ML estimates for possibly hypothetical materials (not first-principles results):

We ran ML-DFT-r2SCAN on Mo8 Nb2 V1 [P1, triclinic] and found that its Debye temperature is 440 K.
We ran ML-r2SCAN+rVV10 shifted to the HSE06 gap on Al2 As3 Ba6 K4 P6 [Cmce, orthorhombic] and found that its birefringence at 589 nm is 0.45.
When Cs9 Sb1 Te3 [P4/mmm, tetragonal] is calculated with ML-r2SCAN + spin-orbit coupling, the valence spin splitting is 0.00 meV.
We ran ML-r2SCAN+rVV10 and r2SCAN on Hg3AsSe4I [P63mc] and found that its largest shear d is 8.4 pC/N.
When Ge2 Hf1 O6 [C2/c, monoclinic] is calculated with ML-r2SCAN + spin-orbit coupling, the valence spin splitting is 0.00 meV.
We ran ML-r2SCAN+rVV10 on YAg2ThTe4 [I-4] and found that its volume is 32.1 Å³/atom.
We ran ML-r2SCAN+rVV10 shifted to the HSE06 gap on I1 In2 Na1 S3 [Cm, monoclinic] and found that its onset of direct absorption at 10 per μm is 3.62 eV.
When a neutral Ni-site vacancy in Al1 Ni1 Sc3 Ta2 Zn2 [Pnma, orthorhombic] (Ni-rich) is calculated with ML-DFT-r2SCAN, the unrelaxed formation energy is 2.24 eV.